Source of all values: a machine-learned model estimating the named method's output, not calculations or measurements. Some random noise has been added.

The relaxed adhesion energy (work per area to split the interface, minimized over which surface keeps the impurity) for an interface holding boron at a coverage of 1/4 ML between Zn (0001) and W2C (101) (remark: this method has passed no lab check, and failed one on pairs that react), according to ML-predicted r2SCAN+rVV10, is 1.2 J m-2.
For the K (110)/TaN-ended tungsten carbide-structured TaN (10-11) stack with fluorine at 4.9 atoms per nm² between the layers (remark: not checked against measurements), ML-predicted r2SCAN gives the relaxed separation energy per unit area as about 1.03 J m-2.
In the case of TiN (001) in contact with Mo5Si3 (101) across an interface containing 3.8 atoms/nm² of carbon (remark: not checked against measurements), the work of adhesion (energy per area to part the interface into relaxed surfaces, leaving the impurity where the energy is lower) from ML-predicted r2SCAN is about 1.6 J m-2.
According to ML-predicted r2SCAN, the relaxed separation work (lower of the values for leaving the impurity on the film or on the substrate) for Al (111)/β-silicon nitride-structured Si3N4 (10-10) with 10.2 atoms of nitrogen per square nanometre between film and substrate (remark: not checked against measurements) equals 2.5 J m-2.
Note that the ML-predicted r2SCAN work of separation after relaxation for an interface holding magnesium at a dose of 1.1e15 cm^-2 between CuAu (101) and NaF (001) (remark: not checked against measurements) is 0.3 J m-2.
Entry for Cu (111) in contact with baddeleyite-structured HfO2 (111) across an interface containing 8.2 atoms of zirconium per square nanometre (remark: not checked against measurements): ML-predicted r2SCAN impurity-modified work of separation = 2.3 J m-2.
In this work, the relaxed separation work (lower of the values for leaving the impurity on the film or on the substrate) for an interface holding 0.33 ML of boron between Ag (001) and ZnO (10-10) (remark: not checked against measurements) at the ML-predicted r2SCAN level is 0.9 J m-2.
The ML-predicted r2SCAN+rVV10 prediction for the work of separation after relaxation of the Cd (0001)/LiNbO3 (11-20) boundary decorated with boron impurities at 3.7e14 cm⁻² (remark: this method failed a lab check: a work of adhesion's change between two substrates) is 0.27 J m-2.
The ML-predicted r2SCAN+rVV10 number for the relaxed interfacial work of separation of Ir (111)/Na2O (111) with aluminum at a dose of 1.9e14 cm^-2 between film and substrate (remark: this method failed a lab check: a work of adhesion's change between two substrates) is 1.8 J m-2.
If you need the interfacial work of separation (both surfaces relaxed, impurity retained by the one that binds it more strongly) for the Sb (0001)/La2SiO5 (100) stack with 13.3 oxygen atoms per square nanometre between the layers (remark: not checked against measurements), ML-predicted r2SCAN gives 0.18 J m-2.
With ML-predicted r2SCAN+rVV10, the relaxed work of separation (impurity left on the energetically preferred surface) for Ta-ended Ta2N (0001) covered first with a sheet density of 1.3e15 sulfur atoms per cm² and then with Au (111) (remark: this method has passed no lab check, and failed one on pairs that react) is 0.5 J m-2.
Checked the ML-predicted r2SCAN interfacial work of separation (both surfaces relaxed, impurity retained by the one that binds it more strongly) for CaO (001) coated with Pd (001), with 10.5 boron atoms per square nanometre at the boundary (remark: not checked against measurements) and got about 2.0 J m-2.
In the case of CuPd (110) on bixbyite-structured In2O3 (110) with carbon at an areal density of 2.8 nm^-2 trapped beneath the film (remark: this method failed a lab check: a work of adhesion's change between two substrates), the relaxed work of separation (impurity left on the energetically preferred surface) from ML-predicted r2SCAN+rVV10 is about 1.9 J m-2.
The relaxed work of separation (cost per unit area of detaching the film, with the impurity on the more favourable face) for an overlayer of Os (0001) on RuSi (110) with sulfur at an areal density of 9.6 nm^-2 at the buried interface (remark: this method has passed no lab check, and failed one on pairs that react), according to ML-predicted r2SCAN+rVV10, is 0.9 J m-2.
Applied to a film of Sn (100) on AlF3 (11-20) with chromium at an areal density of 8.7 nm^-2 at the interface (remark: not checked against measurements), ML-predicted r2SCAN gives the work of separation as about 0.4 J m-2.
